Tb2Ag3Sn [Pmm2] was studied in ML-r2SCAN, where its free-carrier plasma frequency equals 4.03 eV.